Q: What does ML-r2SCAN+rVV10 give for amorphous Al50Hf27Si23 oxynitride with 38% N (remark: a learned potential made the glass)?
A: The density is 5.2 g/cm³.